Surrogate-model predictions

According to estimated r2SCAN+rVV10, Ga4GeO8 (20-1) covered by TiAl3 (001) (remark: this method failed a lab check: work of separation) has a work of separation per unit area of 1.2 J m⁻².